Estimates for ideal, clean interfaces

Q: What does ML-r2SCAN+rVV10 give for Pnma cobalt monoboride (110)/Pnma lanthanum scandate (001) (remark: this method failed a lab check: work of separation)?
A: The interface separation energy is 2.4 J/m2.

Q: What does ML-r2SCAN+rVV10 give for P4/mbm Hf3Si2 (100)/F-43m beryllium sulfide (110) (remark: this method failed a lab check: work of separation)?
A: The interface separation energy is 1.29 J/m2.

Task: estimate the ML-r2SCAN+rVV10 result for I-42d CuBS2 (101)/Fm-3m potassium sulfide (110).
Answer: interface separation energy 0.86 J/m2

Task: estimate the ML-r2SCAN+rVV10 result for P63/mmc cobalt (0001)/Cmc21 rubidium trisulfide (110) (remark: this method failed a lab check: work of separation).
Answer: interface separation energy 1.03 J/m2

Task: estimate the ML-r2SCAN+rVV10 result for P63/mmc Ti2InN (0001)/I4/mmm molybdenum disilicide (001).
Answer: interface separation energy 4.54 J/m2

Task: estimate the ML-r2SCAN+rVV10 result for P-4m2 AlInP2 (100) [zincblende (110)]/R3c bismuth ferrite (11-20).
Answer: interface separation energy 2.37 J/m2

Task: estimate the ML-r2SCAN+rVV10 result for Cmcm yttrium monosilicide (010)/R3m rubidium iodate (11-20) (remark: this method failed a lab check: work of separation).
Answer: interface separation energy 2.86 J/m2

Q: What does ML-r2SCAN+rVV10 give for the tantalum (110)/germanium dioxide (100) (rutile structure) interface (remark: this method failed a lab check: a work of adhesion's change between two substrates)?
A: The work of interfacial separation per unit area is 4.26 J/m2.

Q: What does ML-r2SCAN+rVV10 give for P6/mmm BaAg5 (10-10)/R-3m LiPb (10-11)?
A: The interface separation energy is 1.43 J/m2.

Task: estimate the ML-r2SCAN+rVV10 result for I4/m Zr5Te4 (100)/Pm-3n Nb3Te (100).
Answer: interface separation energy 1.42 J/m2

Task: estimate the ML-r2SCAN+rVV10 result for V(110) on MgCO3(10−14) (calcite structure) (remark: this method failed a lab check: a work of adhesion's change between two substrates).
Answer: work of interfacial separation per unit area 0.86 J/m2

Q: What does ML-r2SCAN+rVV10 give for Fm-3m iridium (111)/Fm-3m sodium telluride (110) (remark: this method failed a lab check: work of separation)?
A: The interface separation energy is 1.36 J/m2.